ML-r2SCAN+rVV10 predicts that monoclinic MoO₂(100)/Zn₂SnO₄(101) [spinel (111)] (remark: this method failed a lab check) has a work of separation per unit area of 1.29 J m⁻². an ML model of the study of adsorption in HSE06 (starting from r2SCAN+rVV10's structures) gives Sr1 Te5 Zn4 (210) (P2₁3) an E_ads of CO (HSE06) of -0.41 eV. ML-r²SCAN gives Al3 As2 F3 Na3 O12 P1 (C2) an electronic dielectric constant of 2.55. ML-r²SCAN predicts that Bi2 O7 Ru1 (111) (P4mm) has a surface formation energy of 0.41 J m⁻².